Estimates, from a fitted model

For each compound: ML-estimated thermal conductivity κ [W/(m K)]; ML-estimated enthalpy of formation [eV/atom]; ML-estimated volume per atom [Å³]; ML-estimated melting temperature T_m [K]; ML-estimated Debye θ [K]
KCaH3 | 5.5, -0.49, 17.32, 1000, 430
Na<sub>3</sub>CdI<sub>5</sub> | 0.488, -1.22, 36.5, 690, 120
B2Rh2SeO5 | 12.1, -1.58, 11.25, 1400, 440
KGd(WS<sub>4</sub>)<sub>2</sub> | 1.50, -1.04, 25.0, 1200, 190
InSiS<sub>3</sub> | 1.61, -0.77, 22.2, 1100, 250
BaGaInS<sub>4</sub> | 1.30, -1.37, 26.5, 1400, 240
HInO<sub>6</sub>Si<sub>2</sub> | 4.76, -2.53, 11.41, 1500, 510
RbPPdSe<sub>5</sub> | 1.10, -0.50, 28.3, 810, 150
KZnI<sub>3</sub> | 0.476, -1.14, 39.0, 630, 120
MnSiSe<sub>3</sub> [R-3, rhombohedral] | 3.34, -0.69, 23.2, 1200, 220
KNa2V3O9 | 2.01, -2.41, 14.70, 890, 350
InSnTe<sub>3</sub> | 0.56, -0.28, 32.9, 830, 150
CdSbSe3 | 0.68, -0.37, 26.4, 880, 170
La<sub>1.98</sub>B<sub>0.02</sub>Zr<sub>2</sub>O<sub>7</sub> | 1.96, -3.88, 14.16, 2500, 510
Ba<sub>3</sub>Co<sub>6</sub>Sn<sub>3</sub>B<sub>4</sub>O<sub>18</sub> | 2.03, -2.11, 13.34, 1400, 350
TbNdO3 | 2.02, -3.80, 14.80, 2400, 400